amorphous Si57B26Fe11Al6 oxide by ML-r²SCAN+rVV10 (remark: a learned potential made the glass) -> density 2.3 g/cm³